ML-HSE06+SOC predicts that Al0.1875Ga0.8125As0.5625P0.4375/GaP on GaP(001) (remark: this method failed a lab check) has a valence band lineup (Al0.1875Ga0.8125As0.5625P0.4375 measured from GaP) of 0.33 eV.
ML-HSE06+SOC predicts that the MgS0.125Se0.8125Te0.0625–In0.5Al0.5As0.0625P0.9375 heterointerface, (110) orientation, at the in-plane lattice constant of GaP0.375Sb0.625 (remark: this method failed a lab check) has a valence band lineup (MgS0.125Se0.8125Te0.0625 measured from In0.5Al0.5As0.0625P0.9375) of -1.06 eV.
ML-HSE06+SOC predicts that the AlSb–In0.4375Ga0.5625Sb heterointerface, (110) orientation, at the in-plane lattice constant of InAs (remark: this method failed a lab check) has a valence band lineup (AlSb measured from In0.4375Ga0.5625Sb) of -0.60 eV.
ML-HSE06+SOC gives Al0.25Ga0.75As0.5Sb0.5/Al0.6875Ga0.3125As0.8125Sb0.1875 on GaP(001) (remark: this method failed a lab check) a valence band lineup (Al0.25Ga0.75As0.5Sb0.5 measured from Al0.6875Ga0.3125As0.8125Sb0.1875) of 0.61 eV.
ML-HSE06+SOC predicts that the In0.8125Ga0.1875As0.8125Sb0.1875–Al0.4375Ga0.5625As heterointerface, (110) orientation, at the in-plane lattice constant of MgS (remark: this method failed a lab check) has a valence band lineup (In0.8125Ga0.1875As0.8125Sb0.1875 measured from Al0.4375Ga0.5625As) of 0.85 eV.
ML-HSE06+SOC predicts that the GaAs–In0.9375Ga0.0625P0.625Sb0.375 heterointerface, (110) orientation, at the in-plane lattice constant of GaSb (remark: this method failed a lab check) has a valence band lineup (GaAs measured from In0.9375Ga0.0625P0.625Sb0.375) of 0.12 eV.
ML-HSE06+SOC gives Al0.3125Ga0.6875As0.875P0.125/In0.125Al0.5Ga0.375As on GaAs(001) (remark: this method failed a lab check) a valence band lineup (Al0.3125Ga0.6875As0.875P0.125 measured from In0.125Al0.5Ga0.375As) of 0.01 eV.
ML-HSE06+SOC gives the GaAs0.625Sb0.375–Ge heterointerface, (001) orientation, at the in-plane lattice constant of AlAs0.75Sb0.25 (remark: this method failed a lab check) a valence band lineup (GaAs0.625Sb0.375 measured from Ge) of -0.26 eV.
ML-HSE06+SOC predicts that CdSe/In0.25Al0.75As on ZnSe0.5Te0.5(110) (remark: this method failed a lab check) has a valence band lineup (CdSe measured from In0.25Al0.75As) of -0.43 eV.
ML-HSE06+SOC gives the Cd0.5Mg0.5S0.5Te0.5–In0.3125Al0.6875Sb heterointerface, (001) orientation, at the in-plane lattice constant of GaAs (remark: this method failed a lab check) a valence band lineup (Cd0.5Mg0.5S0.5Te0.5 measured from In0.3125Al0.6875Sb) of -1.46 eV.
ML-HSE06+SOC gives the InP–Zn0.4375Mg0.5625Se heterointerface, (001) orientation, at the in-plane lattice constant of In0.375Al0.625As (remark: this method failed a lab check) a valence band lineup (InP measured from Zn0.4375Mg0.5625Se) of 0.95 eV.
ML-HSE06+SOC predicts that the AlAs0.5Sb0.5–In0.3125Al0.6875As0.8125Sb0.1875 heterointerface, (001) orientation, at the in-plane lattice constant of InP (remark: this method failed a lab check) has a valence band lineup (AlAs0.5Sb0.5 measured from In0.3125Al0.6875As0.8125Sb0.1875) of 0.07 eV.
ML-HSE06+SOC predicts that the In0.625Ga0.375As–InAs heterointerface, (001) orientation, at the in-plane lattice constant of GaSb (remark: this method failed a lab check) has a valence band lineup (In0.625Ga0.375As measured from InAs) of 0.13 eV.
ML-HSE06+SOC predicts that the CdS0.9375Se0.0625–In0.1875Al0.625Ga0.1875As0.4375Sb0.5625 heterointerface, (001) orientation, at the in-plane lattice constant of GaP (remark: this method failed a lab check) has a valence band lineup (CdS0.9375Se0.0625 measured from In0.1875Al0.625Ga0.1875As0.4375Sb0.5625) of -1.86 eV.
ML-HSE06+SOC gives the Hg0.375Zn0.625S–Al0.5Ga0.5As0.75Sb0.25 heterointerface, (001) orientation, at the in-plane lattice constant of Cd0.4375Mg0.5625S (remark: this method failed a lab check) a valence band lineup (Hg0.375Zn0.625S measured from Al0.5Ga0.5As0.75Sb0.25) of -1.10 eV.
ML-HSE06+SOC predicts that AlSb/In0.1875Ga0.8125N on AlN(10−10) (remark: this method failed a lab check) has a valence band lineup (AlSb measured from In0.1875Ga0.8125N) of 1.35 eV.
ML-HSE06+SOC gives the In0.5Ga0.5As–Al0.9375Ga0.0625As heterointerface, (110) orientation, at the in-plane lattice constant of GaAs (remark: this method failed a lab check) a valence band lineup (In0.5Ga0.5As measured from Al0.9375Ga0.0625As) of 0.75 eV.
ML-HSE06+SOC gives the GaSb–In0.0625Al0.4375Ga0.5As heterointerface, (001) orientation, at the in-plane lattice constant of GaSb (remark: this method failed a lab check) a valence band lineup (GaSb measured from In0.0625Al0.4375Ga0.5As) of 0.48 eV.
ML-HSE06+SOC gives In0.125Ga0.875As/In0.75Al0.25As0.8125P0.1875 on AlAs(001) (remark: this method failed a lab check) a valence band lineup (In0.125Ga0.875As measured from In0.75Al0.25As0.8125P0.1875) of 0.03 eV.
ML-HSE06+SOC predicts that the GaAs0.5625Sb0.4375–In0.4375Ga0.5625As heterointerface, (110) orientation, at the in-plane lattice constant of Si0.25Ge0.75 (remark: this method failed a lab check) has a valence band lineup (GaAs0.5625Sb0.4375 measured from In0.4375Ga0.5625As) of 0.40 eV.
ML-HSE06+SOC gives the In0.5Al0.0625Ga0.4375As–Hg0.6875Cd0.3125Se heterointerface, (110) orientation, at the in-plane lattice constant of GaAs (remark: this method failed a lab check) a valence band lineup (In0.5Al0.0625Ga0.4375As measured from Hg0.6875Cd0.3125Se) of 0.05 eV.
ML-HSE06+SOC predicts that the In0.75Al0.25As–InAs0.25P0.75 heterointerface, (001) orientation, at the in-plane lattice constant of GaAs0.625Sb0.375 (remark: this method failed a lab check) has a valence band lineup (In0.75Al0.25As measured from InAs0.25P0.75) of 0.23 eV.
ML-HSE06+SOC predicts that Cd0.5625Mg0.4375S/Zn0.6875Mg0.3125S0.8125Te0.1875 on MgS0.8125Se0.1875(110) (remark: this method failed a lab check) has a valence band lineup (Cd0.5625Mg0.4375S measured from Zn0.6875Mg0.3125S0.8125Te0.1875) of -0.83 eV.
ML-HSE06+SOC gives the AlP–In0.375Al0.0625Ga0.5625P heterointerface, (001) orientation, at the in-plane lattice constant of Al0.3125Ga0.6875P (remark: this method failed a lab check) a valence band lineup (AlP measured from In0.375Al0.0625Ga0.5625P) of -0.72 eV.